## Ga3O3N (space group Pnma, no. 62)
ML-r2SCAN results
static dielectric constant: 13.0